amorphous Co51W49 oxynitride with 17% N
functional: ML-r²SCAN+rVV10
remark: a learned potential made the glass
Young's modulus: 64 GPa

Si₁₋ₓGeₓ (x = 0.53125)/Si₀.₂₅Ge₀.₆₈₇₅Sn₀.₀₆₂₅ heterojunction on AlAs(001)
functional: ML-HSE06 + spin-orbit coupling
remark: this method failed a lab check
conduction-band edge of the second layer above that of the first layer: 0.25 eV